crystal, space group, method, electron effective mass in the ab plane [mₑ]
RaCu₃V₂O₈(OH)₂, #166, ML-r2SCAN+U, 10
CuHg₂SbS₄, #82, ML-DFT (r2SCAN), 0.15
Na₆Tm₂UN₆ (sodium thulium uranium nitride), #162, ML-DFT (r2SCAN), 4
Rb₂RuI₄Br₂, #139, ML-r2SCAN+rVV10, 5
Fr₂CrSnO₆ (francium chromium tin oxide), #139, ML-r2SCAN+U, 7
MgCd3(PO3)4, P-3, ML-DFT (r2SCAN), 0.6
CsCuBr₂ (cesium copper bromide), #166, ML-r2SCAN+rVV10, 0.6
BaBeO2, P3121, ML-DFT (r2SCAN), 0.9
Ba2TeCl2, I4/mmm, ML-r2SCAN+rVV10, 0.5
Ba₂CrMgO₆ (barium chromium magnesium oxide), #139, ML-r2SCAN+U, 1.9
Sb₂Te₂S, #166, ML-r2SCAN+rVV10, 0.10
Tl₃P₂Cl₉, #164, ML-r2SCAN+rVV10, 0.6
Y₃AsTe₃, #176, ML-r2SCAN+rVV10, 0.9
K₇O₂BrCl₂, #139, ML-DFT (r2SCAN), 0.5
MgScAtO6, P312, ML-DFT (r2SCAN), 0.6
Ta₃AsP₆O₂₄, #146, ML-DFT (r2SCAN), 5
BaCaO₂ (barium calcium oxide), #166, ML-DFT (r2SCAN), 0.5
TlSbS₂ (thallium antimony sulfide), #166, ML-r2SCAN+rVV10, 0.18
SrAl₂Cl₈ (strontium tetrachloroaluminate), #160, ML-r2SCAN+rVV10, 0.5
Sc₂GeAt₂, #166, ML-r2SCAN+rVV10, 0.3
TlCa2Ga2F11, I4/mmm, ML-DFT (r2SCAN), 1.0
La₂Sc₄S₉ (lanthanum scandium sulfide), #165, ML-r2SCAN+rVV10, 2.8
Cs₂AgAuH₆ (cesium silver gold hydride), #139, ML-DFT (r2SCAN), 0.5
Li₆Pa₂NbSb₃O₁₈, #148, ML-DFT (r2SCAN), 10